Machine-learning estimates, not calculations

One B atom in place of a host Al atom directly beside Be on the Al sublattice in α-Al2O3 (R-3c) was studied in ML-predicted HSE06, where its reaction energy gain for B_Al(0) + Be_Al(0) → B_Al–Be_Al(0) equals 0.67 eV.
Within surrogate HSE06, a F_C substitution beside substitutional Cl on the Si sublattice in 4H-SiC is found to have a complex binding energy, Cl_Si(+2) + F_C(+2) → Cl_Si–F_C(+4) of 0.82 eV.